Surrogate-model predictions

compound & symmetry & case & theory & remark & result \\
\hline
hafnium oxide (HfO$_{2}$) & Pca2$_{1}$ & Lu$_{Hf}$–C$_{O}$ center & estimated HSE06 & shallow levels aren't counted & transition level ε(+1/0) measured from the VBM 3.17 eV \\
gallium nitride (GaN) & - & Cr$_{i}$–F$_{N}$ center & estimated HSE06 & shallow levels aren't counted & transition level ε(+2/+1) measured from the VBM 2.24 eV \\
A-type lanthanum oxide & - & V$_{O}$–Sb$_{La}$ center & ML-estimated HSE06 & shallow levels aren't counted & transition level ε(−3/−4) measured from the VBM 4.94 eV \\
4H-silicon carbide & - & N$_{Si}$–Mg$_{Si}$ center & ML-estimated HSE06 & shallow levels aren't counted & transition level ε(−1/−2) measured from the VBM 2.96 eV \\